Estimates, from a fitted model

# ML-estimated electronic dielectric constant; ML-estimated band gap [eV]
Hf₀.₆₅Y₀.₃₅O₁.₉, 4.20, 5.09
Cd₀.₉₆Zn₀.₀₄As₂ (I4₁22), 11.5, 1.02
Zn7MnS12 (Cm), 6.2, 2.51
CaTbO3, 4.00, 4.76
InS₂TeY, 6.4, 1.96
Al₀.₆₄La₀.₁₃B₀.₁₃₈Ga₀.₀₉₂N, 4.76, 4.42
AlS₂Tl (C2/c), 5.8, 2.74
Cu2ZnSnS1.36Se2.64, 8.3, 1.17
Cu₃O₁₂Sn₄Sr, 4.56, 2.27
Fe2S3, 12.2, 0.82
AsCCs, 3.80, 2.49
Eu₂Gd₂O₇Sr, 4.22, 3.57
Pb₀.₅₆Sn₀.₄₄Te, 39.4, 0.08
Al₅Gd₆O₁₈Tl₃, 4.27, 4.51
LuO₄Sb, 3.82, 4.20
Gd2FeS4, 7.2, 1.33
Ag0.8Li0.2Br (Fm-3m), 4.20, 2.72
YAlN2, 5.3, 3.69
CaH12N2O12, 2.23, 4.71
Pb3MgTa2O9 (Pm-3m), 5.7, 3.63
BaF₃K, 2.02, 10.03
MnF4Na2, 1.85, 6.26
In₀.₉₅Ga₀.₀₅P, 9.4, 1.43